Rough figures, taken from calculations and perturbed at random

polar orthorhombic hafnium dioxide (space group Pca2₁), Ta at the Hf position complexed with N at the O position; approximate DFT-HSE06; E(1+/0) - E_VBM: 1.34 eV